Rough figures, taken from calculations and perturbed at random.

Turning to a pair made of a fluorine-on-oxygen substitution and a germanium vacancy in alpha-quartz GeO₂ (P3₁21, #152) (remark: F_O–v_Ge(+1) can rearrange into a lower defect; F_O–v_Ge can rearrange into a lower defect), the approximate DFT-HSE06 trap level E_t − E_v (+/0) amounts to 3.09 eV.
With exchange and correlation described by approximate DFT-r2SCAN, the trap level E_t − E_v (0/−) for a nitrogen interstitial in wurtzite GaN is 1.71 eV.
Method: approximate DFT-r2SCAN; property: trap level E_t − E_v (0/−); structure: a pair made of a hafnium-on-silicon substitution and a magnesium-on-silicon substitution in low quartz (SiO₂) (remark: the host may rearrange around Hf_Si–Mg_Si(0)); value: about 2.4 eV.
If you need the trap level E_t − E_v (−/2−) for Ge vacancy in zinc-blende SiGe (F-43m, an ordered alloy) (remark: v_Ge(-1) can rearrange into a lower defect; v_Ge(-2) can rearrange into a lower defect), approximate DFT-r2SCAN gives 0.60 eV.
With approximate DFT-r2SCAN, the trap level E_t − E_v (+/0) for a pair made of a magnesium-on-indium substitution and a zirconium-on-indium substitution in bixbyite In₂O₃ is -0.5 eV.
Question: For a pair made of a fluorine-on-oxygen substitution and a nitrogen vacancy in sinoite (Si₂N₂O) (remark: F_O–v_N(0) can rearrange into a lower defect; F_O–v_N can rearrange into a lower defect), what is the trap level E_t − E_v (0/−) in approximate DFT-HSE06? Answer: about 5.26 eV.
This section concerns a pair made of a boron antisite on the nitrogen site and an interstitial hydrogen atom in h-BN (P6₃/mmc, #194) (remark: B_N–H_i(-3) may not be converged; at or just beyond a band edge in HSE06), whose trap level E_t − E_v (−/3−) in approximate DFT-r2SCAN is 5.4 eV.
